Rough figures, taken from calculations and perturbed at random.

For the band offset CBM(top layer) − CBM(bottom layer) of MgCl2 on Mo0.5W0.5S2, approximate r²SCAN+rVV10 with HSE06 band edges yields about 2.52 eV.
With the approximate DFT-r2SCAN functional, the E_rel (lowest found at r = 3.57 Å, q = 0, zero at the nearest pair) for the yttrium–fluorine complex (Y_Hf–F_O) in monoclinic HfO2 (P2_1/c, no. 14) works out to 0.34 eV.
For the titanium–beryllium complex (Ti_Ga–Be_Ga) in monoclinic Ga2O3, the approximate DFT-HSE06 charge-state transition level (0/+1) referenced to the VBM is 0.34 eV.
Evaluating the pairing energy (Fermi energy at the valence band edge, energy cost of separating the pair) for the phosphorus–indium complex (P_Te–In_Cd) in zinc-blende CdTe (remark: the host may rearrange around P_Te(+1)) with approximate DFT-HSE06 gives 0.2 eV.
If approximate r²SCAN+rVV10 with HSE06 band edges is used for MoSSe on PtSeTe (remark: this method failed a lab check: barrier for holes), the resulting band offset VBM(bottom layer) − VBM(top layer) is 0.2 eV.
The approximate DFT-r2SCAN functional places the 3D migration energy Em (upper bound) for K migration by the interstitial mechanism in Al2O3 (R-3c, corundum, charge +1) at about 2.80 eV.
Density functional theory with approximate r²SCAN+rVV10 puts the unrelaxed work of adhesion for the TiSe2–ML ZrSe2 interface at 0.47 J m⁻².
Based on approximate r²SCAN+rVV10 with HSE06 band edges, the band offset CBM(film) − CBM(substrate) for I41/a CaZnF4(001) on F-43m BN(100) is estimated at -0.3 eV.
Property: pairing energy (neutral pair from neutral constituents, energy cost of separating the pair); system: the hydrogen–lithium complex (H_i–Li_Ga) in beta-Ga2O3; approximate DFT-HSE06 value: about 3.87 eV.
The approximate DFT-HSE06 result for the change in band offsets (germanium relative to silicon) of O_i at the Ge/Si(110) heterointerface (areal density 1.59 × 10¹⁴ cm⁻²) is about -0.03 eV.
At the approximate DFT-r2SCAN level, the unrelaxed W_sep for Ba3Lu on amorphous Al2O3 (remark: a learned potential made the glass) is 2.57 J m⁻².
For magnesium incorporated on aluminum, gallium or indium sites at the interface between In0.5Al0.5P and the In0.5Ga0.5P(001) substrate (areal density 1.55 × 10¹⁴ cm⁻²), the energy of partitioning from In0.5Ga0.5P into In0.5Al0.5P expected from approximate DFT-r2SCAN is 0.12 eV.
Here the segregation energy normalized by the number of defects for the Rh Σ11(113) grain boundary with O at interstitial site 1 is given by approximate r²SCAN (VASP, on a learned potential's structure, coarse mesh) as -1.4 eV.
The approximate r²SCAN+rVV10 functional places the ideal work of separation (W_sep) for a GeS(001)/CdTe(110) stack at about 0.17 J m⁻².
